Surrogate-model predictions

CoPt(101)/YbIn(111); surrogate r2SCAN+rVV10; ideal work of separation (W_sep): 3 J/m²
Pnma PdSi(011) on P42/mnm TiO2(101); surrogate r2SCAN+rVV10 (remark: this method failed a lab check: work of separation); ideal work of separation (W_sep): 1.5 J/m²
Co(0001)–ε-TaN-type TaN(112̄0) interface; surrogate r2SCAN+rVV10 (remark: this method has passed no lab check, and failed one on pairs that react); separation work: 2.8 J/m²
LiPb(112̄0)/HfB₁₂(100); surrogate r2SCAN+rVV10; ideal work of separation (W_sep): 1.8 J/m²
hexagonal Co(101̄1)/VH₂(111); surrogate r2SCAN+rVV10; ideal work of separation (W_sep): 3.6 J/m²
Gd₂BiO₂(001)/MgAl₂O₄(100); surrogate r2SCAN+rVV10 (remark: this method failed a lab check: work of separation); ideal work of separation (W_sep): 2.3 J/m²
tetragonal YSi₂(001)/ZrMo₂(111); surrogate r2SCAN+rVV10; ideal work of separation (W_sep): 4.3 J/m²
Ga(010)–Ti-terminated Ti₂GaC(0001) interface; surrogate r2SCAN+rVV10 (remark: this method has passed no lab check, and failed one on pairs that react); separation work: 3.8 J/m²